Output of a DFT surrogate for possibly hypothetical materials

Within ML-HSE06, amorphous As38Sb18Ge11Te15Se18 (remark: a learned potential made the glass) is found to have a predicted E$_{gap}$ (excl. tail states) of 1.49 eV.

The (110) surface of Al12Cu18W5 [Cmmm] was studied in ML-r2SCAN+rVV10, where its vacuum work function equals 4.66 eV.

Ra$_{23}$HgSi$_{8}$O$_{40}$ [#25] was studied in ML-r2SCAN, where its E$_{form}$ equals -2.92 eV per atom.

Within ML-r2SCAN+rVV10, La$_{2}$Sc$_{2}$Sn [#127] is found to have a modulus of rigidity of 26.7 GPa.

Within ML-r2SCAN+rVV10 with HSE06 band edges, NiAl(110) on Nb2O5(100) (B-type pentoxide structure) is found to have a φ$_{Bn}$ of 0.36 eV.

the Cu(Te) alloy at 700 K was studied in ML-r2SCAN, where its Gibbs free energy of grain boundary segregation equals -0.93 eV.

GeAsSe [P-1] was studied in ML-r2SCAN+rVV10, where its E$_{form}$ equals -0.15 eV per atom.

Within ML-r2SCAN+rVV10, a fcc Pd(111)/SnSe(010) [Cmcm] junction (remark: this method failed a lab check) is found to have a work of separation of 1.85 J m⁻².

TiSnO(NiO3) [Pnma] (at 300 K) was studied in ML-r2SCAN+U, where its κ$_{lat}$ without phonon-isotope scattering equals 3.5 W/m·K.

Within ML-r2SCAN, the (001) face of ZrFe$_{2}$Al [#51] is found to have an adsorption energy of CO calculated with the r²SCAN functional of -1.99 eV.

The (10-1) surface of BaLu2Te2S2 [P2/m] was studied in ML-r2SCAN+rVV10, where its surface formation energy equals 0.52 J m⁻².

Within ML-r2SCAN, amorphous Te73Ta27 oxide (remark: a learned potential made the glass) is found to have an energy of formation (E$_{form}$) of -1.83 eV per atom.

the junction between PbHfO$_{3}$ and YScO$_{3}$ on a (001) LaInO$_{3}$ substrate was studied in an ML model of a dielectric-dependent hybrid+SOC (remark: this method failed a lab check), where its band offset VBM(PbHfO$_{3}$) − VBM(YScO$_{3}$) equals 0.62 eV.

Within ML-r2SCAN+rVV10, a-(HfO$_{2}$)$_{0.576}$(ZrO$_{2}$)$_{0.337}$(Al$_{2}$O$_{3}$)$_{0.087}$ (remark: a learned potential made the glass) is found to have a formation energy relative to the pure elements of -3.63 eV per atom.

the junction between In$_{0.5625}$Al$_{0.1875}$Ga$_{0.25}$As and Hg$_{0.625}$Cd$_{0.375}$S on a (001) InP substrate was studied in ML-HSE06+SOC (remark: this method failed a lab check), where its band offset CBM(Hg$_{0.625}$Cd$_{0.375}$S) − CBM(In$_{0.5625}$Al$_{0.1875}$Ga$_{0.25}$As) equals -0.65 eV.

bcc W(110) on a rhombohedral IrF$_{3}$(01-12) substrate was studied in ML-r2SCAN+rVV10 with HSE06 band edges (remark: this method failed a lab check), where its φ$_{Bn}$ equals 2.37 eV.

Within ML-r2SCAN+rVV10, K$_{2}$HfF$_{2}$Cl$_{4}$ [#12] is found to have an electron band mass of 2.42 mₑ.

the Pt(Ba) alloy at 800 K was studied in ML-r2SCAN, where its Gibbs free energy of grain boundary segregation equals -1.92 eV.

a tetragonal MgF$_{2}$(100)/tetragonal InGaSb$_{2}$(001) [zincblende (100)] junction was studied in ML-r2SCAN+rVV10 with HSE06 band edges, where its band offset VBM(MgF$_{2}$) − VBM(InGaSb$_{2}$) equals -7.17 eV.

Within ML-r2SCAN, from the Fermi surface, Y$_{5}$CMg$_{4}$ [#87] is found to have a ⟨ω$_{p}$⟩ of 2.32 eV.

Within ML-r2SCAN+U, the (110) surface of Ga3TiO6 [P-1] (from the bulk band edges) is found to have an ionization potential of 4.67 eV.

Within ML-r2SCAN with HSE06 band edges, α-Ga$_{2}$O$_{3}$(0001) contacted by ZrSi (remark: this method failed a lab check) is found to have a φ$_{Bn}$ of 0.16 eV.

Within ML-r2SCAN, the (012) face of Ba$_{4}$Nb$_{2}$SiN$_{2}$O$_{8}$ [#11] is found to have an ionization potential of 3.65 eV.

the junction between β-In$_{0.5}$Ga$_{1.5}$O$_{3}$ and β-Al$_{0.25}$In$_{0.25}$Ga$_{1.5}$O$_{3}$ on a (−201) β-Al$_{1.5}$In$_{0.5}$O$_{3}$ substrate was studied in an ML model of a dielectric-dependent hybrid+SOC (remark: this method failed a lab check), where its band offset VBM(β-In$_{0.5}$Ga$_{1.5}$O$_{3}$) − VBM(β-Al$_{0.25}$In$_{0.25}$Ga$_{1.5}$O$_{3}$) equals 0.20 eV.